Machine-learning estimates, not calculations

{"compound": "sinoite (Si2N2O)", "system": "complex of Te on the N sublattice and one Fe atom in an interstitial position at nearest-neighbour separation", "method": "ML-HSE06", "binding energy (positive if they attract) (Te_N(+1) + Fe_i(0) → Te_N–Fe_i(+1)) [eV]": 0.5}
{"compound": "HfZrO4", "space_group": "Pc", "system": "B_Hf substitutional defect in the first coordination shell of the Ca_Zr substitutional defect, an ordered alloy", "method": "ML-estimated HSE06", "binding energy (positive if they attract) (between neutral defects) [eV]": 1.48}
{"compound": "α-Ge", "system": "extra C atom between lattice sites next to Te occupying one Ge site", "method": "ML-HSE06", "E_B (neutral) [eV]": 1.29}
{"compound": "Si-I", "system": "extra Fe atom between lattice sites as a nearest neighbour of the Ti_Si substitutional defect", "method": "ML-HSE06", "charge-neutral pair binding energy [eV]": 0.26}
{"compound": "3C-SiC", "space_group": "F-43m", "system": "Li_i-O_i complex", "method": "estimated HSE06", "binding energy (positive if they attract) (Li_i(+1) + O_i(0) → Li_i–O_i(+1)) [eV]": 0.66}
{"compound": "alpha-quartz SiO2", "system": "first-neighbour pair formed by one Te atom in place of a host O atom and Y occupying one Si site", "method": "ML-predicted HSE06", "binding energy evaluated at the valence band's top [eV]": 4.49}
{"compound": "crystalline InGaZnO4, with Ga and Zn ordered in rows", "system": "nearest-neighbour pair of one Ag atom in place of a host Ga atom and a vacancy left by a missing Ga atom", "method": "surrogate HSE06", "binding energy (Fermi level at the valence band's top) [eV]": 1.59}
{"compound": "cubic diamond (C)", "system": "complex of a chlorine atom at an interstitial site and interstitial copper", "method": "surrogate HSE06", "reaction energy gain for Cl_i(0) + Cu_i(0) → Cl_i–Cu_i(0) [eV]": 2.4}
{"compound": "wurtzite GaN", "space_group": "P63mc", "system": "V_N-Ga_i pair", "method": "ML-estimated HSE06", "binding energy of the pair in charge state +3 [eV]": 1.27}
{"compound": "CaF2", "space_group": "Fm-3m", "system": "interstitial nickel beside lithium in place of one calcium atom", "method": "ML-predicted HSE06", "neutral complex dissociation energy [eV]": 5.04}
{"compound": "wurtzite ZnO", "space_group": "P63mc", "system": "F_O-Si_Zn pair", "method": "estimated HSE06", "binding energy with pair and constituents neutral [eV]": -1.35}
{"compound": "wurtzite BeO", "system": "Li substituting for Be in the first coordination shell of an extra O atom between lattice sites", "method": "estimated HSE06", "binding energy of the complex formed via Li_Be(0) + O_i(+1) → Li_Be–O_i(+1) [eV]": 1.92}